Estimates from a network trained on simulations

formula; method; result
orthorhombic RuSb2(110) on tetragonal CdZnTe2(100) [zincblende (110)]; ML-r²SCAN+rVV10 with HSE06 band edges; valence-band offset (RuSb2 minus CdZnTe2) 0.16 eV
triclinic Bi4O7(010) on orthorhombic Si2N2O(010); ML-r²SCAN+rVV10 with HSE06 band edges; valence-band offset (Bi4O7 minus Si2N2O) 0.31 eV